Throughout this document, values are a machine-learned model's estimates of what the named functional would produce, not calculations or measurements. Some random noise has been added.

Based on estimated HSE06, the binding energy (neutral pair relative to its separate neutral parts, positive if bound) for the Fe-on-Zn substitution and Pd substituting for Zn on neighbouring sites in ZnSe (F-43m) is estimated at 1.3 eV.
Estimated HSE06 | the Cd-on-B substitution with Ta at an interstitial site as its nearest neighbour in BN (F-43m) (remark: all defects neutral) | pair binding energy | 4.5 eV
The estimated HSE06 number for the defect-defect binding energy of interstitial B as a nearest neighbour of F at a site normally held by O in polar orthorhombic HfO2 (remark: all defects neutral) is about -0.05 eV.
Estimated neutral-pair binding energy for the Br-on-O substitution adjacent to Si occupying one Al site in α-Al2O3 (estimated HSE06): 0.4 eV.
For the binding energy of substitutional Zr on the Ti site and Ag at a site normally held by Ti in adjacent positions in the rutile TiO2 lattice (remark: all defects neutral), estimated HSE06 yields -0.2 eV.
Method: estimated HSE06; property: neutral complex binding energy; structure: the first-neighbour pair formed by Bi at a site normally held by Se and a single Se vacancy in monolayer MoSe2; value: 1.7 eV.
For the Fe interstitial directly beside Ni substituting for La in LaAlO3 (R-3c) (remark: all defects neutral), the pairwise binding energy expected from estimated HSE06 is 2.51 eV.
Applied to the F_i defect next to the Fe interstitial in zinc-blende GaAs, estimated HSE06 gives the binding energy (separated minus paired, all defects neutral) as 1.3 eV.
Modelling a vacant Al site adjacent to the Ni-on-La substitution in rhombohedral LaAlO3 (remark: all defects neutral) with estimated HSE06, one finds that the defect-pair binding energy is -0.3 eV.
[estimated HSE06] The neutral binding energy (referenced to the two isolated neutral defects, positive if pairing is favoured) for the C_i defect directly beside the vanadium-on-Ge substitution in rutile GeO2 is 1.09 eV.
The estimated HSE06 data give the defect-defect binding energy for SiC (F-43m) with substitutional Ni on the Si site sitting right next to the V_C defect (remark: all defects neutral) as 3.60 eV.
According to estimated HSE06, the pair binding energy for one Mn atom in an interstitial position in the first coordination shell of the Re_Hf substitutional defect in monoclinic HfO2 (remark: all defects neutral) equals 5.6 eV.
[estimated HSE06] The defect-defect binding energy for substitutional Cr on the B site paired with the Sc_i defect at nearest-neighbour distance in bulk hexagonal BN (remark: all defects neutral) is 2.7 eV.
Estimated HSE06 predicts the defect-pair binding energy for the first-neighbour pair formed by Ti substituting for Hf and an extra Mo atom between lattice sites in HfSiO4 (I41/amd) (remark: all defects neutral) to be 2.29 eV.
